| compound | symmetry | system | theory | remark | result |
|---|---|---|---|---|---|
| Ac2NI2Cl | Ibam | - | ML-r2SCAN+rVV10 | - | hole mass 1.70 m_e |
| interface between AgMg(110) and X1 oxyorthosilicate-structured La2SiO5(−101) | - | - | ML-r2SCAN+rVV10 with HSE06 band edges | - | Ec − EF at the interface 2.01 eV |
| monoclinic Y3ONS2 | C2/m | N_S defect | ML-HSE06 | further charges may be stable | charge-state transition level (0/-1) referenced to the VBM 0.91 eV |
| monoclinic Sr2TiMoO6 | P2_1/c | - | ML-r2SCAN+U | - | formation energy -3.07 eV/atom |
| Al0.0625Ga0.9375N/In0.1875Al0.5625Ga0.25N interface, coherently strained to (0001)-oriented GaN | - | - | ML-HSE06+SOC | this method failed a lab check | conduction band step from Al0.0625Ga0.9375N to In0.1875Al0.5625Ga0.25N 0.01 eV |
| tetragonal Sr2NiCuN | P4/mmm | - | ML-HSE06 | - | estimated band gap 0.00 eV |
| monoclinic Sn4GeS6 | Cc | - | ML-HSE06 | - | estimated band gap 1.82 eV |
| tetragonal PdIn2Se4 | P4/mcc | Cr_Se defect, in the growth regime where the defect forms most readily | ML-r2SCAN+rVV10 with HSE06 band edges | further charges may be stable | energy of defect formation with the Fermi level at the gap centre 2.99 eV |
| orthorhombic ordered Mg0.5Zn0.5S | Pmc2_1 | vanadium-on-Zn substitution, in the growth regime where the defect forms most readily | ML-r2SCAN with HSE06 band edges | further charges may be stable | energy of defect formation with the Fermi level at the gap centre 0.88 eV |
| hexagonal Pd6In2P(20-21) surface | P-62m | - | ML-r2SCAN | - | work function 4.61 eV |
| orthorhombic CuZrMnTe4 | Pbcm | - | ML-HSE06 | - | estimated band gap 0.00 eV |
| a-Dy0.8B0.2O1.5/GaN gate stack | - | - | ML-r2SCAN with hybrid band edges | a learned potential made the glass; this method failed a lab check; 4f levels left out | CBO (Dy0.8B0.2O1.5 minus GaN) 1.81 eV |
| cubic CaNbO3(210) surface | Pm-3m | - | ML-r2SCAN+rVV10 | - | work function 2.87 eV |
| InP/MgS0.625Se0.375 interface, coherently strained to (110)-oriented InAs | - | - | ML-HSE06+SOC | this method failed a lab check | conduction band step from InP to MgS0.625Se0.375 0.87 eV |
| a-HfAlZrOx (Hf:Al:Zr = 73:14:13) | - | - | ML-r2SCAN+rVV10 | a learned potential made the glass | density 8.32 g/cm³ |
| monoclinic Ga4SiO8 | C2/m | Ga_Si defect | ML-HSE06 | further charges may be stable | charge-state transition level (0/-1) referenced to the VBM 0.71 eV |
| CaSnO3/NaSbO3 on SrTiO3(001) | - | - | an ML model of a dielectric-dependent hybrid+SOC | this method failed a lab check | conduction band step from CaSnO3 to NaSbO3 -1.99 eV |
| rhombohedral NdBi3Te2O4 | R3 | - | ML-GW (G0W0 from r2SCAN) | 4f levels left out | estimated band gap 1.53 eV |
| rhombohedral Sc3RhO6 | R-3 | Mg_Sc defect | an ML model of the study of a defect (r2SCAN, against HSE06's band edges, with one trapped carrier's self-interaction removed) | further charges may be stable | ΔEf of the defect at midgap under optimal growth conditions for its formation -0.31 eV |
| a-Ge–As–Se (19 at.% Ge, 68 at.% As and 13 at.% Se) | - | - | an ML model of a learned potential | - | density 4.62 g/cm³ |
| BaGa2Te2Se2 | Cccm | (101) surface | an ML model of the study of adsorption in HSE06+D4 (starting from r2SCAN+rVV10's structures) | - | O adsorption energy (HSE06+D4) 1.16 eV |
| Nb3Hf on amorphous Al2O3 | - | - | ML-r2SCAN | a learned potential made the glass | unrelaxed interfacial separation energy per unit area 3.20 J/m^2 |
| monoclinic CsRb(SH)(SeH) | Pm | - | ML-r2SCAN+rVV10 | - | hole mass 2.13 m_e |
| a-ZnTeBiGaOx (Zn:Te:Bi:Ga = 46:28:19:7) | - | - | ML-r2SCAN+rVV10 | a learned potential made the glass | formation energy per atom (E_form) -1.45 eV/atom |
| orthorhombic GdCoSi(111) surface | Pnma | - | ML-RPBE | - | ΔE_C (RPBE) 1.90 eV |
| orthorhombic LaIr2Al3 | Cmcm | - | ML-r2SCAN | - | free-carrier plasma frequency 3.71 eV |
| hexagonal Sc2ZrZn6(30-32) surface | P6/mmm | - | ML-r2SCAN | - | specific surface energy 1.51 J/m^2 |
| orthorhombic PtO2(100)/trigonal BaMg2P2(0001) interface | - | - | ML-r2SCAN+rVV10 with HSE06 band edges | - | valence band step from BaMg2P2 to PtO2 -0.29 eV |
| Mo8P5 on Si(111) | - | - | ML-r2SCAN | - | interfacial energy 1.07 J/m^2 |
| tetragonal SrLaZn2O6 | P4/mmm | O diffusion via vacancies, path: the easiest | ML-r2SCAN+U on a learned potential's paths | - | diffusion energy barrier 0.71 eV |
| orthorhombic holmium monosilicate | Pnma | - | ML-r2SCAN | - | static dielectric constant ε0 11.3 |
| monoclinic ordered RuAs1.5P0.5 | Pm | - | ML-r2SCAN | - | modulus of rigidity 125 GPa |